Surrogate-model predictions

Q: What does estimated HSE06 give for interstitial Be next to an O self-interstitial (Be_i–O_i) in orthorhombic HfO2 in Pca2_1 (remark: shallow levels aren't counted)?
A: The (+3/+2) level relative to the valence band maximum is 0.39 eV.

Task: estimate the ML-HSE06 result for O replacing N next to Zr replacing Al (ON–ZrAl) in wurtzite AlN in P6_3mc (remark: shallow levels aren't counted).
Answer: (+1/0) level relative to the valence band maximum 4.26 eV

Task: estimate the ML-predicted HSE06 result for interstitial Ni next to interstitial O in alpha-Al2O3 in R-3c (remark: shallow levels aren't counted).
Answer: (+3/+2) level relative to the valence band maximum 0.74 eV